Surrogate-model predictions (not calculations):

ML-DFT-r2SCAN run on Cs4InSiN2 (Amm2) finished: Poisson ratio (ν) = 0.314
ML-DFT-r2SCAN run on CoPtY₂ (Pmn2₁, no. 31) finished: Poisson ratio (ν) = 0.335
ML-r2SCAN+rVV10 run on (001)-oriented C₆H₁₈Cl₂CoN₁₈O₄ surface (P1, no. 1), from the bulk band edges finished: electron affinity χ = 3.77 eV
ML-r2SCAN+U shifted to the HSE06 gap run on CrCsO₄Pb (Imma, no. 74) finished: direct contribution to the absorption coefficient at 589 nm = 0.0 per μm
ML-r2SCAN shifted to the HSE06 gap+SOC run on AgBiI₆Na₂ (R3, no. 146) finished: estimated onset–gap separation (E_onset − E_gap) = 0.110 eV
ML-r2SCAN+rVV10 and r2SCAN run on As₃Ge₂Mg₂P (C2, no. 5) finished: peak electromechanical coupling k² of the shear thickness mode = 0.3 %
ML-r2SCAN+U run on CuNiPd2O6 (C2/m), at 300 K finished: frequency at 90% cumulative lattice thermal conductivity = 207 cm-1
ML-DFT-r2SCAN run on Ca11Pd4In9 (Cmmm) finished: ρλ product along the least favorable axis = 42.2 ×10⁻¹⁶ Ω m²